Wherever a method is named below, the value is a machine-learned estimate of what it would give, not a calculation or measurement. Some random noise has been added.

When an extra Cr atom between lattice sites at the interface that Ge(111) forms with NiSi (MnP type) (remark: an idealized interface) is treated with ML-estimated r2SCAN, the minimum segregation energy (interface minus semiconductor interior, at the most favourable site) is -2.9 eV.
Turning to the nearest-neighbour pair of Zr on a host lattice site and substitutional Ba in germanium, the ML-estimated HSE06 defect binding energy (pair and separate parts all uncharged, positive means bound) amounts to 2.3 eV.
For a substitutional Se atom in the first coordination shell of the Fe_i defect in Ge, the pair dissociation energy (energy needed to split the neutral pair into isolated neutral defects) expected from ML-estimated HSE06 is about 0.9 eV.
What does ML-estimated HSE06 give for the binding energy (separated minus paired, all defects neutral) of a defect pair in crystalline InGaZnO4, with Ga and Zn ordered in rows with a single S interstitial next to an interstitial Zr atom? 3.1 eV.
System: Pt(111)/rutile-type RuO2(100) with Cl at a coverage of 0.20 ML between film and substrate (remark: not checked against measurements); functional: ML-estimated r2SCAN; work of separation: about 0.5 J/m².
